# Learned estimates of DFT results for known or invented materials (not simulated directly)

With ML-r2SCAN, we obtain for TaAl₂Pd₄Pt₄ [I4/mmm, No. 139] a formation enthalpy of -0.75 eV per atom.